Estimated by a model fitted to DFT

Calculations on the (Lu_La–Lu_La) defect complex in hexagonal La2O3 with surrogate DFT-HSE06 (remark: shallow levels aren't counted) yield a (+/0) donor level above the valence band of 0.53 eV.
With ML-estimated DFT-HSE06, we obtain for Mg on Al's site next to Ti on Al's site in θ-Al2O3 in C2/m (remark: shallow levels aren't counted) a (+/0) donor level above the valence band of 0.13 eV.
With ML-DFT-HSE06, we obtain for As on Ge's site next to interstitial Mn in diamond-cubic Ge in Fd-3m (remark: shallow levels aren't counted) a (+/0) donor level above the valence band of 0.59 eV.
Calculations on the (B_Zr–v_Hf) defect complex in monoclinic ordered Hf0.5Zr0.5O2 in Pc, no. 7 (alloy in an ordered configuration) with ML-estimated DFT-HSE06 (remark: shallow levels aren't counted) yield a (−/2−) double acceptor level above the valence band of 1.82 eV.
With ML-estimated DFT-HSE06, we obtain for the (P_Si–Ni_i) defect complex in 4H-SiC (remark: shallow levels aren't counted) a (2+/+) double donor level above the valence band of 0.45 eV.
Calculations on the (O_N–P_Ga) defect complex in wurtzite GaN in P63mc, no. 186 with estimated DFT-HSE06 (remark: shallow levels aren't counted) yield a (3+/+) transition level above the valence band of 1.81 eV.
With surrogate DFT-HSE06, we obtain for the (Mg_C–Ni_i) defect complex in cubic C in Fd-3m, no. 227 (remark: shallow levels aren't counted) a (−/2−) double acceptor level above the valence band of 4.85 eV.
With estimated DFT-HSE06, we obtain for As on In's site next to P on In's site in zinc-blende InP in F-43m (remark: shallow levels aren't counted) a (3+/2+) triple donor level above the valence band of 0.14 eV.
With ML-predicted DFT-HSE06, we obtain for the (Be_W–Li_W) defect complex in 2H-WS2 (remark: shallow levels aren't counted) a (2−/3−) triple acceptor level above the valence band of 1.26 eV.
With estimated DFT-HSE06, we obtain for the (Cd_Al–N_i) defect complex in 2H-AlN (remark: shallow levels aren't counted) a (2+/+) double donor level above the valence band of 0.94 eV.
Calculations on In on Sn's site next to P on O's site in rutile SnO2 in P42/mnm with surrogate DFT-HSE06 (remark: shallow levels aren't counted) yield a (0/−) acceptor level above the valence band of 2.38 eV.
With ML-estimated DFT-HSE06, we obtain for the (Li_Ga–Na_i) defect complex in β-Ga2O3 (remark: shallow levels aren't counted) a (2+/+) double donor level above the valence band of 0.61 eV.
With estimated DFT-HSE06, we obtain for the (Hf_W–F_i) defect complex in 2H-WSe2 (remark: shallow levels aren't counted) a (0/−) acceptor level above the valence band of 0.07 eV.
With ML-DFT-HSE06, we obtain for the (Ti_Zr–Co_i) defect complex in monoclinic ZrO2 (remark: shallow levels aren't counted) a (3+/2+) triple donor level above the valence band of 1.31 eV.
Calculations on the (H_i–Mn_i) defect complex in monoclinic HfO2 in P21/c, no. 14 with ML-estimated DFT-HSE06 (remark: shallow levels aren't counted) yield a (+/0) donor level above the valence band of 3.64 eV.
Calculations on the (Re_In–Be_i) defect complex in bixbyite In2O3 in Ia-3, no. 206 with ML-estimated DFT-HSE06 (remark: shallow levels aren't counted) yield a (4+/3+) transition level above the valence band of 1.51 eV.
With ML-predicted DFT-HSE06, we obtain for the (I_Si–Ni_Ge) defect complex in zinc-blende Si0.5Ge0.5 in F-43m, no. 216 (alloy in an ordered configuration) (remark: shallow levels aren't counted) a (+/−) transition level above the valence band of 0.83 eV.
Calculations on a complex of a carbon atom occupying a silicon lattice site and vanadium in an interstitial position in α-quartz SiO2 with ML-predicted DFT-HSE06 (remark: shallow levels aren't counted) yield a (2+/+) double donor level above the valence band of 3.14 eV.
With ML-DFT-HSE06, we obtain for the (Nb_Sr–Y_Ti) defect complex in tetragonal SrTiO3 (remark: shallow levels aren't counted) a (2+/+) double donor level above the valence band of 2.36 eV.
With estimated DFT-HSE06, we obtain for the (Lu_Si–Ti_Si) defect complex in β-Si3N4 (remark: shallow levels aren't counted) a (0/−) acceptor level above the valence band of 0.9 eV.
Calculations on the (Al_Ti–Zn_Ti) defect complex in rutile TiO2 with surrogate DFT-HSE06 (remark: shallow levels aren't counted) yield a (−/3−) transition level above the valence band of 0.82 eV.
Calculations on Sn on Ga's site next to interstitial Be in InGaZnO4 in P2/m (an ordered alloy) with ML-predicted DFT-HSE06 (remark: shallow levels aren't counted) yield a (3+/+) transition level above the valence band of 2.8 eV.
With ML-DFT-HSE06, we obtain for Mg on Zn's site next to P on S's site in zinc-blende ZnS in F-43m (remark: shallow levels aren't counted) a (+/0) donor level above the valence band of 0.53 eV.
With ML-estimated DFT-HSE06, we obtain for the (Ga_Y–In_Y) defect complex in bixbyite Y2O3 (remark: shallow levels aren't counted) a (+/0) donor level above the valence band of 0.76 eV.
With estimated DFT-HSE06, we obtain for Ga on N's site next to Nb on B's site in BN in F-43m (remark: shallow levels aren't counted) a (2+/+) double donor level above the valence band of 1.58 eV.
With ML-DFT-HSE06, we obtain for the (C_i–Fe_i) defect complex in Si-I (remark: shallow levels aren't counted) a (0/−) acceptor level above the valence band of 1.04 eV.
With ML-DFT-HSE06, we obtain for the (Fe_Be–H_i) defect complex in wurtzite BeO in P63mc, no. 186 (remark: shallow levels aren't counted) a (+/−) transition level above the valence band of 5.18 eV.
With surrogate DFT-HSE06, we obtain for the (Zr_Mg–K_i) defect complex in periclase (MgO) (remark: shallow levels aren't counted) a (+/0) donor level above the valence band of 6.28 eV.